Estimates for ideal, clean interfaces

| formula | theory | remark | work of separation (WoS) [J/m2] |
|---|---|---|---|
| I4/m Ti5Se4(100) on Pm-3m SrTiO3(110) | ML-r²SCAN+rVV10 | this method failed a lab check: work of separation | 0.65 |
| film of Co2Si(001) on Pt3Si(11-1) | ML-r²SCAN+rVV10 | - | 3.81 |
| film of Cu6Sn5(100) on Ni3Si(110) | ML-r²SCAN+rVV10 | - | 3.44 |
| F-43m GaAs(110) on Fddd InOF(100) | ML-r²SCAN+rVV10 | - | 1.07 |
| Fm-3m Pb(111) on Fm-3m GeTe(100) | ML-r²SCAN+rVV10 | this method failed a lab check: work of separation | 0.65 |
| film of AuSn4(001) on NbP(001) | ML-r²SCAN+rVV10 | - | 2.59 |
| film of TaC(100) on Zr3AlN(010) | ML-r²SCAN+rVV10 | - | 3.45 |
| film of CdZnTe2(100) [zincblende (110)] on ScCl3(0001) | ML-r²SCAN+rVV10 | - | 0.16 |
| film of K(111) on TaIrTe4(001) | ML-r²SCAN+rVV10 | - | 0.77 |
| film of HfS2(0001) on Na2Se(111) | ML-r²SCAN+rVV10 | - | 0.31 |
| film of NbSe3(10-1) on CuGaSe2(101) | ML-r²SCAN+rVV10 | this method failed a lab check: work of separation | 0.33 |
| film of PdSb2(100) on cubic TaN(100) | ML-r²SCAN+rVV10 | - | 1.25 |